Estimates for ideal, clean interfaces

According to estimated r2SCAN+rVV10, rhombohedral Ti5Al2C3 (0001)/tetragonal CuAu (110) has a work of separation of 4.32 J/m².
According to estimated r2SCAN+rVV10, P21/m Pt6Si5(001) on P-3m1 TiSe2(0001) has a work of separation of 1.4 J/m².
According to estimated r2SCAN+rVV10, orthorhombic CaCl2 (110)/hexagonal SrAgP (10-10) has a work of separation of 0.5 J/m².
At the estimated r2SCAN+rVV10 level, the Pd (111)–B-terminated aluminium diboride-structured VB2 (0001) interface (remark: this method has passed no lab check, and failed one on pairs that react) shows a work of separation of 4.14 J/m².
According to estimated r2SCAN+rVV10, I4/mcm Mo2B(001) on I41md NbAs(001) has a work of separation of 5.08 J/m².
At the estimated r2SCAN+rVV10 level, tetragonal Sn (100)/cubic Cs (110) shows a work of separation of 0.7 J/m².
According to estimated r2SCAN+rVV10, Fm-3m CoSi2(111) on P63mc ZnS(0001)A (remark: this method failed a lab check: work of separation) has a work of separation of 1.32 J/m².
At the estimated r2SCAN+rVV10 level, Pm-3m FeNi3(100) on Fd-3m Si(100) (remark: this method failed a lab check: work of separation) shows a work of separation of 3.63 J/m².
At the estimated r2SCAN+rVV10 level, rhombohedral HgIn (11-20)/cubic BaZrO3 (100) (remark: this method failed a lab check: work of separation) shows a work of separation of 0.67 J/m².
According to estimated r2SCAN+rVV10, tetragonal Nb3B2 (111)/cubic ZrN (100) has a work of separation of 2.95 J/m².
According to estimated r2SCAN+rVV10, P42/mnm TiO2(100) on P21/c Bi2O3(010) has a work of separation of 0.55 J/m².
At the estimated r2SCAN+rVV10 level, cubic HfC (100)/tetragonal Ga2Te5 (100) (remark: this method failed a lab check: work of separation) shows a work of separation of 0.6 J/m².
At the estimated r2SCAN+rVV10 level, cubic NiMnSb (111)/InSe (0001) (P-6m2) (remark: this method failed a lab check: work of separation) shows a work of separation of 1.41 J/m².
At the estimated r2SCAN+rVV10 level, cubic ThRh3 (110)/cubic Cr (100) shows a work of separation of 4.98 J/m².
At the estimated r2SCAN+rVV10 level, I4/mmm WSi2(110) on P63mc CdSe(0001)A (remark: this method failed a lab check: work of separation) shows a work of separation of 1.52 J/m².
At the estimated r2SCAN+rVV10 level, Ia-3 In2O3(110) on F-43m BeS(110) shows a work of separation of 2.26 J/m².
At the estimated r2SCAN+rVV10 level, cubic Ag (110)/cubic Rh2P (111) shows a work of separation of 2.07 J/m².
At the estimated r2SCAN+rVV10 level, tetragonal Zr3Ge (100)/cubic RuS2 (100) (remark: this method failed a lab check: work of separation) shows a work of separation of 3.74 J/m².
At the estimated r2SCAN+rVV10 level, tetragonal ZrAl3 (001)/rhombohedral RbLuSe2 (10-11) (remark: this method failed a lab check: work of separation) shows a work of separation of 0.4 J/m².
At the estimated r2SCAN+rVV10 level, orthorhombic NiGe (001)/cubic TbMg (110) shows a work of separation of 2.51 J/m².
According to estimated r2SCAN+rVV10, hexagonal Ta5N6 (0001)/cubic TbZn (110) has a work of separation of 2.92 J/m².
At the estimated r2SCAN+rVV10 level, Pnma Ru2Si(001) on Pm-3m BaZrO3(100) (remark: this method failed a lab check: work of separation) shows a work of separation of 1.54 J/m².
At the estimated r2SCAN+rVV10 level, cubic Ti3AlC (100)/tetragonal BiOI (001) (remark: this method failed a lab check: work of separation) shows a work of separation of 0.87 J/m².
At the estimated r2SCAN+rVV10 level, cubic HfN (100)/cubic LiGa (100) shows a work of separation of 1.99 J/m².